Properties predicted by machine learning for known or invented materials (not first-principles results).

ML-r2SCAN with HSE06's shift predicts that Al₂O₃-HfO₂-ZrO₂ glass (molar ratio 29:54.2:16.8) (remark: a learned potential made the glass; this method failed a lab check) has a predicted Tauc gap of 5.5 eV. ML-DFT-r2SCAN gives the (001) monoclinic GaCrO₄ surface [C2/m, #12] (from the bulk band edges) an ionization potential of 7.0 eV.